Neural-network predictions for real and hypothetical materials (not calculations).

LaY₂AgC₃ in Pmma, #51 by ML-r2SCAN+rVV10 → Pugh's ratio B/G 2.16
Ti₉V₃FeGeWC₁₃ in C2, #5 by ML-r²SCAN → Pugh's ratio B/G 1.41
MgPt2Os in P6222 by ML-r²SCAN → Pugh's ratio B/G 2.60
Nb₃SeS₃ in P2₁/m, #11 by ML-r²SCAN → Pugh's ratio B/G 1.67
PbNi₇B₁₆O₃₂ in C2, #5 by ML-r2SCAN+U → Pugh's ratio B/G 1.80
PbTaO₃ in Pm3̄m, #221 by ML-r²SCAN → Pugh's ratio B/G 2.63
Y₂NbRu₂ in Cmmm, #65 by ML-r²SCAN → Pugh's ratio B/G 2.37
In₃P₅ in P1̄, #2 by ML-r²SCAN → Pugh's ratio B/G 1.78